* Ca3ScCuSnS7 (P31m, trigonal): ML-DFT-HSE06 predicted electronic band gap 1.36 eV
* Cs2NaScCl6 (R-3m, rhombohedral): ML-DFT-HSE06 predicted electronic band gap 5.49 eV
* Sr3Cu4O8 (Ibam): ML-DFT-HSE06 predicted electronic band gap 0.06 eV
* YI3 (P6_3/mmc, hexagonal): ML-DFT-HSE06 predicted electronic band gap 2.66 eV
* Sn4SbPTe4 (C2/m): ML-DFT-HSE06 predicted electronic band gap 0.00 eV
* PbBe2Si2O7 (Pmn2_1, orthorhombic): ML-DFT-HSE06 predicted electronic band gap 5.73 eV
* Ni2PSOF (P4mm, tetragonal): ML-DFT-HSE06 predicted electronic band gap 0.09 eV
* MoO(V2O7) (Pnma, orthorhombic): ML-DFT-HSE06 predicted electronic band gap 2.69 eV
* ordered Mg0.75Cd0.25O (P-4m2, tetragonal): ML-DD-r2SCANH with spin-orbit coupling predicted electronic band gap 4.71 eV
* YWN3 (R3m, rhombohedral): ML-DFT-HSE06 predicted electronic band gap 1.76 eV
* Ag3BS4 (Pmn2_1, orthorhombic): ML-DFT-HSE06 predicted electronic band gap 0.00 eV
* Ca2NaMgO8 (P-1, triclinic): ML-DFT-HSE06 predicted electronic band gap 3.37 eV
* BaSr3Ca8O12 (Immm, orthorhombic): ML-GW (G₀W₀@r2SCAN) predicted electronic band gap 5.53 eV
* CsKMgGeTe4 (C2): ML-DD-r2SCANH with spin-orbit coupling predicted electronic band gap 2.18 eV
* Mg2MnFeSe2S2 (R-3, rhombohedral): ML-DFT-HSE06 predicted electronic band gap 2.19 eV
* FrIF4 (I4/mcm, tetragonal): ML-DFT-HSE06 predicted electronic band gap 4.63 eV